# Machine-learning estimates for possibly hypothetical materials (not first-principles results)

Compound	Space group	Case	Theory	Result
ordered NaSr$_{0.75}$Ca$_{0.25}$P(100) slab	P4/nmm, no. 129	-	ML-RPBE	adsorption energy of C by RPBE 3.64 eV
V$_4$Cu$_2$Bi$_3$Te$_9$(122) slab	P4$_2$/m, no. 84	-	ML-RPBE	adsorption energy of O by RPBE 0.03 eV
Pt2CuC	Immm	(130) surface	ML-RPBE	adsorption energy of CH3 by RPBE 0.56 eV
RbKPt	P63/mmc	(10-12) surface	an ML model of the study of adsorption in HSE06 (starting from r2SCAN+rVV10's structures)	adsorption energy of O by HSE06 0.42 eV
ZrTi$_{31}$Si$_2$Hg$_{12}$C$_{23}$(1-11) slab	P1, no. 1	-	an ML model of the study of adsorption in HSE06 (starting from r2SCAN's structures)	adsorption energy of H by HSE06 -0.98 eV
Sc$_7$Co$_2$S$_2$(031) slab	Imm2, no. 44	-	ML-r²SCAN	adsorption energy of C by r2SCAN 0.98 eV
Y$_3$Mg$_2$Pd$_3$(023) slab	Cmcm, no. 63	-	an ML model of the study of adsorption in HSE06 (starting from r2SCAN's structures)	adsorption energy of C by HSE06 2.17 eV
BaTi$_{30}$Tc$_{28}$(110) slab	P4/mmm, no. 123	-	an ML model of the study of adsorption in HSE06 (starting from r2SCAN's structures)	adsorption energy of CH3 by HSE06 -0.34 eV
La$_3$Sc$_2$(10-11) slab	R-3, no. 148	-	ML-r²SCAN	adsorption energy of CO by r2SCAN -3.24 eV
Al3O5	C2/m	(001) surface	ML-RPBE	adsorption energy of H by RPBE 0.14 eV
vanadium monophosphide(010) slab	Pbca, no. 61	-	ML-RPBE	adsorption energy of H by RPBE -0.38 eV
HfZr$_2$(10-11) slab	P6/mmm, no. 191	-	ML-RPBE	adsorption energy of O by RPBE -3.14 eV
La₂AgN	Cmcm	(112) surface	ML-RPBE	adsorption energy of OH by RPBE -1.94 eV
Ba7Ta4WO20	P3m1	(01-11) surface	ML-RPBE	adsorption energy of CO by RPBE -0.47 eV
Fe2RhCu	P4/mmm	(110) surface	an ML model of the study of adsorption in HSE06+D4 (starting from r2SCAN's structures)	adsorption energy of OH by HSE06+D4 -0.73 eV
YAg$_2$Sb$_2$(010) slab	Cmcm, no. 63	-	ML-r²SCAN	adsorption energy of NH3 by r2SCAN -0.88 eV